# Neural-network predictions for real and hypothetical materials (not calculations)

triclinic Bi2FeScO6 (P-1, no. 2), neutral O vacancy, O-rich growth conditions / ML-r2SCAN / ΔEf 3.80 eV
rhombohedral CaZrP2 (R-3m, no. 166), neutral Ca vacancy, Ca-rich growth conditions / ML-r2SCAN / ΔEf 5.17 eV